- ScPd$_{3}$(100) on top of Hg$_{3}$S$_{2}$Cl$_{2}$(100): ML-r2SCAN+rVV10 with HSE06 band edges (remark: this method failed a lab check) Schottky barrier Φ$_{n}$ 0.5 eV
- P21/m MoTe2(001) on Fddd RuGa2(111), fit 3: ML-r2SCAN+rVV10 with HSE06 band edges (remark: this method failed a lab check) Schottky barrier Φ$_{n}$ 0.9 eV
- MgAg(100) on top of InGaAs$_{2}$(001) [zincblende (100)]: ML-r2SCAN+rVV10 with HSE06 band edges (remark: this method failed a lab check) Schottky barrier Φ$_{n}$ 0.0 eV
- Ti$_{2}$GaN(10$\bar{1}$0) on top of InGaO$_{3}$(0001): ML-r2SCAN+rVV10 with HSE06 band edges (remark: this method failed a lab check) Schottky barrier Φ$_{n}$ -0.4 eV
- Ag(111) on top of 6H SiC(0001)B: ML-r2SCAN+rVV10 with HSE06 band edges (remark: this method failed a lab check) Schottky barrier Φ$_{n}$ 1.4 eV
- Mg(0001) on top of Al$_{2}$TiO$_{5}$(010): ML-r2SCAN+rVV10 with HSE06 band edges (remark: this method failed a lab check) Schottky barrier Φ$_{n}$ 0.4 eV
- TaS$_{2}$(0001) on top of Li$_{2}$O(111): ML-r2SCAN+rVV10 with HSE06 band edges (remark: this method failed a lab check) Schottky barrier Φ$_{n}$ 5.4 eV
- Fm-3m HoTe(100) on P3m1 CuScS2(11-20): ML-r2SCAN+rVV10 with HSE06 band edges (remark: this method failed a lab check; 4f levels left out) Schottky barrier Φ$_{n}$ 0.4 eV
- HoMg(110) on top of YOF(0001): ML-r2SCAN+rVV10 with HSE06 band edges (remark: this method failed a lab check; 4f levels left out) Schottky barrier Φ$_{n}$ 1.4 eV
- CuTe(001) on top of RuS$_{2}$(100): ML-r2SCAN+rVV10 with HSE06 band edges (remark: this method failed a lab check) Schottky barrier Φ$_{n}$ 0.5 eV
- P42/mnm CoGa3(001) on F-43m InSb(110): ML-r2SCAN+rVV10 with HSE06 band edges (remark: this method failed a lab check) Schottky barrier Φ$_{n}$ -0.1 eV
- HoTl(110) on top of Gd$_{3}$GaO$_{6}$(110): ML-r2SCAN+rVV10 with HSE06 band edges (remark: this method failed a lab check; 4f levels left out) Schottky barrier Φ$_{n}$ 1.0 eV
- P-6m2 WN(0001) on P42/mnm ZnF2(101): ML-r2SCAN+rVV10 with HSE06 band edges (remark: this method failed a lab check) Schottky barrier Φ$_{n}$ 1.6 eV
- R-3m Sb(0001) on P4mm BaTiO3(110): ML-r2SCAN+rVV10 with HSE06 band edges (remark: this method failed a lab check) Schottky barrier Φ$_{n}$ 0.4 eV
- β-Co(100) on top of Li$_{3}$PO$_{4}$(101): ML-r2SCAN+rVV10 with HSE06 band edges (remark: this method failed a lab check) Schottky barrier Φ$_{n}$ 3.5 eV
- Pd$_{4}$Se(110) on top of Y$_{2}$O$_{3}$(110): ML-r2SCAN+rVV10 with HSE06 band edges (remark: this method failed a lab check) Schottky barrier Φ$_{n}$ 2.7 eV
- Al(110) on top of Sb$_{2}$S$_{3}$(100): ML-r2SCAN+rVV10 with HSE06 band edges (remark: this method failed a lab check) Schottky barrier Φ$_{n}$ 0.4 eV
- MgPd(110) on top of LaRhO$_{3}$(110): ML-r2SCAN+rVV10 with HSE06 band edges (remark: this method failed a lab check) Schottky barrier Φ$_{n}$ 0.7 eV
- V$_{3}$Sb(111) on top of Ag$_{4}$SiO$_{4}$(110): ML-r2SCAN+rVV10 with HSE06 band edges (remark: this method failed a lab check) Schottky barrier Φ$_{n}$ 0.4 eV
- TiTe$_{2}$(0001) on top of ScAlN$_{2}$(010) [wurtzite (10-10)]: ML-r2SCAN+rVV10 with HSE06 band edges (remark: this method failed a lab check) Schottky barrier Φ$_{n}$ 3.4 eV
- PdHg(101) on top of NbRuSb(110): ML-r2SCAN+rVV10 with HSE06 band edges (remark: this method failed a lab check) Schottky barrier Φ$_{n}$ 0.4 eV
- V$_{2}$C(010) on top of SnSe(100) [Pnma]: ML-r2SCAN+rVV10 with HSE06 band edges (remark: this method failed a lab check) Schottky barrier Φ$_{n}$ 0.0 eV
- Ac(111) on top of BaWO$_{4}$(001): ML-r2SCAN+rVV10 with HSE06 band edges (remark: this method failed a lab check) Schottky barrier Φ$_{n}$ 0.8 eV
- Mo$_{2}$N(001) on top of SrAgP(0001): ML-r2SCAN+rVV10 with HSE06 band edges (remark: this method failed a lab check) Schottky barrier Φ$_{n}$ 0.9 eV
- I4/mmm TiAl3(112) on Fm-3m RbI(100): ML-r2SCAN+rVV10 with HSE06 band edges (remark: this method failed a lab check) Schottky barrier Φ$_{n}$ 1.5 eV
- I4/mmm In(110) on Fm-3m MnO(100): ML-r2SCAN+rVV10 with HSE06 band edges (remark: this method failed a lab check) Schottky barrier Φ$_{n}$ 1.4 eV
- I4/mcm Ta2Ni(211) on I41/amd HfSiO4(100): ML-r2SCAN+rVV10 with HSE06 band edges (remark: this method failed a lab check) Schottky barrier Φ$_{n}$ 2.3 eV
- Pnma Cr3C2(001) on Pn-3m SiC2N4(111): ML-r2SCAN+rVV10 with HSE06 band edges (remark: this method failed a lab check) Schottky barrier Φ$_{n}$ 2.7 eV
- CuAu(101) on top of rhombohedral Al$_{2}$O$_{3}$(0001): ML-r2SCAN+rVV10 with HSE06 band edges (remark: this method failed a lab check) Schottky barrier Φ$_{n}$ 5.0 eV
- Cu$_{3}$Sn(100) on top of CdAl$_{2}$S$_{4}$(100) [Fd$\bar{3}$m]: ML-r2SCAN+rVV10 with HSE06 band edges (remark: this method failed a lab check) Schottky barrier Φ$_{n}$ 1.1 eV
- TiAl$_{3}$(101) on top of RbHoSe$_{2}$(10$\bar{1}$4), fit 2: ML-r2SCAN+rVV10 with HSE06 band edges (remark: this method failed a lab check; 4f levels left out) Schottky barrier Φ$_{n}$ 0.6 eV
- Fm-3m Au(111) on Ia-3 Lu2O3(100), fit 3: ML-r2SCAN+rVV10 with HSE06 band edges (remark: this method failed a lab check) Schottky barrier Φ$_{n}$ 3.3 eV